All results below come from a machine-learned surrogate that estimates what the named method would give; none is a calculation or measurement. Some random noise has been added.

ML-predicted r2SCAN+rVV10 relaxed interfacial work of separation for an overlayer of W(110) on B-type pentoxide-type Nb2O5(111) with a sheet density of 1.4e15 C atoms per cm² at the buried interface (remark: this method failed a lab check: a work of adhesion's change between two substrates): 0.4 J/m².
For Cd(0001) bonded to B-ended aluminium diboride-type ZrB2(0001) with H at 8.7 atoms per nm² in between (remark: this method has passed no lab check, and failed one on pairs that react), the relaxed work of separation (impurity left on the energetically preferred surface) at the ML-predicted r2SCAN+rVV10 level of theory is 0.9 J/m2.
Turning to CuAu(101) deposited over an amount of S equivalent to 0.62 ML on tugarinovite-type MoO2(-101) (remark: not checked against measurements), the ML-predicted r2SCAN relaxed separation work (lower of the values for leaving the impurity on the film or on the substrate) amounts to about 0.07 J/m².
The ML-predicted r2SCAN number for the relaxed film-substrate work of separation of Cu(111) on Zr-ended aluminium diboride-type ZrB2(0001) with N at 0.58 monolayer coverage between them (remark: not checked against measurements) is about 2.2 J/m².
Question: For Rh(001) on CaTiO3(100) (orthorhombic perovskite structure) with B at an areal density of 8.6 nm^-2 where the two meet (remark: this method failed a lab check: a work of adhesion's change between two substrates), what is the relaxed film-substrate work of separation in ML-predicted r2SCAN+rVV10? Answer: 2.1 J/m2.
Density functional theory with ML-predicted r2SCAN puts the relaxed work of adhesion for the Pt(001)-on-Sr-ended orthorhombic perovskite-type SrHfO3(101) interface carrying 12.1 atoms of Si per square nanometre (remark: not checked against measurements) at about 1.36 J/m2.
Estimated relaxed adhesion energy (work per area to split the interface, minimized over which surface keeps the impurity) for Ir(001) deposited over 11.7 atoms/nm² of Al on NaF(001) (rock salt structure) (remark: this method failed a lab check: a work of adhesion's change between two substrates) (ML-predicted r2SCAN+rVV10): about 0.74 J/m2.
As for a film of Sn(100) on B-ended HfB2(0001) (aluminium diboride structure) with Cl at an areal density of 3.9 nm^-2 at the interface (remark: not checked against measurements), the interfacial work of separation (both surfaces relaxed, impurity retained by the one that binds it more strongly) with ML-predicted r2SCAN comes out at 0.7 J/m².
For Pt(111) deposited over H at an areal density of 9.8 nm^-2 on rock salt-type VN(001) (remark: not checked against measurements), we find the ML-predicted r2SCAN relaxed separation energy per unit area to be 0.7 J/m².
The predicted interfacial work of separation for HfO2(111) (baddeleyite structure) covered first with 9.6e14 O atoms per square centimetre and then with NiAl(110) (remark: this method failed a lab check: a work of adhesion's change between two substrates), using ML-predicted r2SCAN+rVV10, is 2.0 J/m2.
Checked the ML-predicted r2SCAN work of separation after relaxation for Rh(001) in contact with delafossite-type PtCoO2(01-12) across an interface containing 4.6e14 C atoms per square centimetre (remark: not checked against measurements) and got about 1.6 J/m².
Our ML-predicted r2SCAN estimate of the relaxed separation work for W(110) bonded to Mn5Si3-type Ti5Si3(10-10) with 7.3 atoms of Si per square nanometre in between (remark: not checked against measurements) is 2.73 J/m².
Turning to the CuPd(110)/Sr-ended SrVO3(001) (cubic perovskite structure) stack with S at an areal density of 9.6 nm^-2 between the layers (remark: this method has passed no lab check, and failed one on pairs that react), the ML-predicted r2SCAN+rVV10 relaxed adhesion energy (work per area to split the interface, minimized over which surface keeps the impurity) amounts to 1.1 J/m2.
Within ML-predicted r2SCAN+rVV10, the work of adhesion (energy per area to part the interface into relaxed surfaces, leaving the impurity where the energy is lower) for Pt(001) on WO3(010) (monoclinic tungsten trioxide structure) with 1.3e15 B atoms per square centimetre between them (remark: this method failed a lab check: a work of adhesion's change between two substrates) comes to 1.1 J/m2.
For Sn(100) deposited over 4.9 atoms of N per square nanometre on TaN(110) (rock salt structure) (remark: this method has passed no lab check, and failed one on pairs that react), ML-predicted r2SCAN+rVV10 gives the film-substrate work of separation (including relaxation, with the impurity remaining on the surface where it is more stable) as 0.37 J/m².
Note on Pd(111) in contact with Si3N4(10-10) (β-silicon nitride structure) across an interface containing 5.7 Cl atoms per square nanometre (remark: this method failed its lab check): work of separation after relaxation with ML-predicted r2SCAN+rVV10 is about 1.0 J/m².
Going by ML-predicted r2SCAN, the film-substrate work of separation (including relaxation, with the impurity remaining on the surface where it is more stable) for the CoAl(110)/TaN(11-20) (ε-TaN structure) stack with B at 0.21 monolayer coverage between the layers (remark: not checked against measurements) should be 2.0 J/m2.
The ML-predicted r2SCAN+rVV10 functional places the impurity-modified work of separation for the interface between CuZn(110) and MoB2(01-12) (rhombohedral MoB2 structure) containing F at 9.3 atoms per nm² (remark: this method has passed no lab check, and failed one on pairs that react) at about 0.8 J/m2.
